Predictions of a model fitted to DFT for known or invented materials.

[ML-DFT-r2SCAN] orthorhombic Mg2NbBO6 (#62): predicted band gap = 4.3 eV